Formula & Space group & System & Theory & Remark & Result \\
\hline
Li8SiBiSbO10 & P21 & - & ML-r2SCAN+rVV10 & - & electron effective mass m* 1.3 m_e \\
BaPb2O2Br2 & C2/m & - & ML-r2SCAN+rVV10 & - & formation enthalpy -1.8 eV/atom \\
La2Zr2O7 & Fd-3m & - & ML-r2SCAN, quasi-harmonic to first order & - & r²SCAN orientation-averaged coefficient of linear thermal expansion at 300 K 10 ×10⁻⁶ K⁻¹ \\
titanite-type CaAlTaO5 & - & substitutional Pd impurity at the Al site, at the chemical potential limit most favorable to the defect & ML-r2SCAN with HSE06 band edges & further charges may be stable & defect formation energy at mid-gap 1.7 eV \\
lead monosulfide (PbS) & Cmcm & interstitial H & an ML model of the study of a defect (r2SCAN+rVV10, against HSE06's band edges) & further charges may be stable & ΔH_f of the defect at E_F = E_VBM + E_g/2 in its most favorable growth limit 1.2 eV \\
ZnCdSe (50% Zn)/MgSSe (56.25% Se) heterostructure, coherently strained to (001)-oriented GaAs & - & - & ML-HSE06 + SOC & this method failed a lab check & barrier height for holes going from the first layer to the second layer 1.1 eV \\
CdGa4Se5 & R3m & - & ML-DFT-HSE06 & - & predicted band-gap energy 1.5 eV \\
Zr9Sc3Sb4Ru2 & P-62m & - & ML-DFT-PBEsol & - & formation enthalpy -0.6 eV/atom \\
Ca4CrV3O12 & R-3 & - & ML-DFT-HSE06 & - & predicted band-gap energy 1.5 eV \\
CrNi2W13 & Amm2 & - & ML-DFT-r2SCAN & - & predicted band-gap energy 0.0 eV \\
film of CoB(110) (Pnma) on BN(100) (F-43m) & - & - & ML-r2SCAN+rVV10 & this method failed a lab check & ideal work of separation 3.5 J/m² \\
amorphous SiO2/HfO2 with a mixed-oxide dipole layer (75% Al, 25% Na) & - & - & ML-DFT-r2SCAN & a learned potential made the glass; this method failed a lab check; the HfO2 is largely crystalline & shift in threshold voltage -0.46 V \\